# A fitted model's guesses (not calculations)

[ML-r2SCAN+rVV10 with HSE06 band edges] Fm-3m NaBr(100) on R-3 ZnTiO3(10-14): valence band offset of NaBr with respect to ZnTiO3 = 0.76 eV
[ML-r2SCAN+rVV10 with HSE06 band edges] CdCN2 (01-12) [R-3m] on a Ga2AsP (100) [P-4m2] [zincblende (110)] substrate, lattice match 2: valence band offset of CdCN2 with respect to Ga2AsP = -1.30 eV
[ML-r2SCAN+rVV10 with HSE06 band edges] LaOBr (001) [P4/nmm] on a Lu2WO6 (001) [P2/c] substrate: valence band offset of LaOBr with respect to Lu2WO6 = 0.14 eV
[ML-r2SCAN+rVV10 with HSE06 band edges] BN (0001) [P63/mmc] on a Si (100) [Fd-3m] substrate, lattice match 3: valence band offset of BN with respect to Si = -1.92 eV